Approximate values from a learned model (not first-principles results)

We ran ML-r²SCAN+rVV10 with HSE06 band edges on MgB4 (001) with a TaS3 (10-1) overlayer (remark: this method failed a lab check) and found that its φBn is 0.66 eV.